Approximate values from a learned model for possibly hypothetical materials.

Co$_{6}$In$_{3}$RuSc$_{3}$Y$_{2}$ [Pmma, no. 51] by ML-DFT (r2SCAN) → magnetisation 0.006 T
C$_{9}$H$_{10}$ClNO$_{3}$S [P-1, no. 2] by ML-r2SCAN+rVV10 shifted to the HSE06 gap → refractive index at 589 nm 1.77
GeSrTe$_{2}$ [Pm, no. 6] by ML-DFT (r2SCAN) → gap slope with pressure -20 meV/GPa
AuClIn$_{2}$S$_{3}$ [R-3m, no. 166] by ML-DFT (r2SCAN) → hole mass (along c) 6.5 m_e
amorphous P40Zr31Nb20Bi9 oxide by ML-r2SCAN with HSE06's shift (remark: a learned potential made the glass; this method failed a lab check) → refractive index at 633 nm 1.908
Co$_{3}$La$_{2}$Ru [P222$_{1}$, no. 17] by ML-DFT (r2SCAN) → magnetisation 0.018 T
Ir$_{2}$Mn$_{4}$PdPtSi$_{4}$Ti$_{4}$ [P4/mmm, no. 123] by ML-DFT (r2SCAN) → spin polarisation of current -6 %
Al$_{3}$Au$_{3}$Ca$_{5}$Mg$_{5}$ [P4/mmm, no. 123] by ML-DFT (r2SCAN) → reflectance (450 nm) 63.7 %
F$_{6}$LaV [Fm-3m, no. 225] by ML-r2SCAN+U → distance to the next conduction band of its spin 1.76 eV
F$_{8}$Na$_{2}$S [P2/c, no. 13] by ML-r2SCAN+rVV10 → predicted least direct gap 5.60 eV
Co$_{5}$Ga$_{4}$Mo [P4/mmm, no. 123] by ML-DFT (r2SCAN) → least unscreened plasma energy over polarisations 2.66 eV
C$_{12}$Ge$_{2}$La$_{8}$Ni$_{3}$Zn$_{3}$ [Amm2, no. 38] by ML-DFT (r2SCAN) → elastic constant (C33) 189 GPa
In7GaSb8 [F-43m] by ML-r2SCAN+rVV10 and r2SCAN → largest thickness coupling k2 0.11 %
Au$_{4}$CaLa [Imm2, no. 44] by ML-DFT (r2SCAN) → transverse sound speed 1.183 km/s
Al$_{9}$Mn$_{5}$Nb$_{4}$W [P4/mmm, no. 123] by ML-DFT (r2SCAN) → elastic constant (C44) 117.0 GPa
potassium pertechnetate (KTcO$_{4}$) [I4$_{1}$/a, no. 88], at a temperature of 300 K by ML-DFT (r2SCAN) → median speed (heat carriers) 1.75 km/s